{"compound": "Ba3SrCa2Mn9Ag3F33", "space_group": "I222", "method": "ML-r²SCAN", "bulk elastic modulus [GPa]": 73}